Surrogate-model predictions

We ran ML-predicted HSE06 on a complex of one P atom in place of a host Zr atom and one N atom in an interstitial position at nearest-neighbour separation in monoclinic ZrO2 and found that its binding energy associated with P_Zr(+1) + N_i(+1) → P_Zr–N_i(+2) is 1.16 eV. We ran surrogate HSE06 on a single Hf atom replacing Ga as a nearest neighbour of Al at a site normally held by Ga in wurtzite GaN (space group P63mc) and found that its binding energy of the complex formed via Al_Ga(0) + Hf_Ga(+1) → Al_Ga–Hf_Ga(+1) is 0.02 eV. We ran surrogate HSE06 on W on interstitial sites in charge state +4 in Ga2O3 (β-phase) and found that its migration enthalpy is 1.44 eV. We ran ML-HSE06 on the Te_As-C_i complex in zinc-blende GaAs and found that its binding energy, neutral complex from neutral partners is 0.86 eV. When interstitial Ni atoms in the +2 charge state in Si (diamond-cubic) is calculated with ML-HSE06, the migration barrier is 0.6 eV. We ran ML-estimated r2SCAN on the Ba_C-V_C pair with charge 0 in 4H-SiC and found that its diffusion barrier is 4.9 eV. We ran ML-estimated HSE06 on the nearest-neighbour pair of Be on the Hf sublattice and an interstitial C atom in monoclinic HfO2 (space group P21/c) (remark: shallow levels aren't counted) and found that its E_C − ε(-1/-2) is 1.66 eV. When a single O atom replacing Ge and substitutional B on the Ge site side by side in diamond-cubic Ge (space group Fd-3m) is calculated with ML-predicted HSE06, the binding energy with the Fermi level at the valence band's top is 0.59 eV. We ran ML-estimated HSE06 on a nearest-neighbor pair of Y replacing a Mo atom and Si on the S site in 2H-MoS2 (remark: shallow levels aren't counted) and found that its ε(-1/-2) referenced to the valence band edge is 0.82 eV. We ran surrogate HSE06 on the Re-on-In substitution as a nearest neighbour of Li at an interstitial site in InGaZnO4 (space group P2/m) (an ordered alloy) (remark: shallow levels aren't counted) and found that its (+2/+1) level measured from the valence band maximum is 2.46 eV. We ran ML-estimated HSE06 on La occupying one W site and a single N atom replacing S side by side in bulk 2H-WS2 and found that its defect-pair binding energy for La_W(0) + N_S(-1) → La_W–N_S(-1) is 0.73 eV. We ran estimated HSE06 on a vacant Si site in the first coordination shell of the Mg-on-Si substitution in hafnon, HfSiO4 and found that its energy released by the reaction Mg_Si(-2) + v_Si(-1) → Mg_Si–v_Si(-3) is -0.08 eV. We ran surrogate HSE06 on interstitial Be next to interstitial N in rutile TiO2 (space group P42/mnm) and found that its fixed-charge binding energy for Be_i(+2) + N_i(+2) → Be_i–N_i(+4) is 0.07 eV. We ran estimated r2SCAN on the +5 state of the interstitial Ta atom in Cu2O (space group Pn-3m) (cuprite) and found that its long-range migration barrier is 1.23 eV. We ran ML-predicted r2SCAN meta-GGA on migration of the vanadium interstitial in tungsten diselenide (space group P6₃/mmc) (bulk 2H, q = 0) and found that its migration barrier is 1.44 eV. When the Ge_Si substitutional defect and the Sb_Si substitutional defect side by side in α-quartz SiO2 is calculated with surrogate HSE06, the equilibrium binding energy at the conduction band's bottom is -0.22 eV.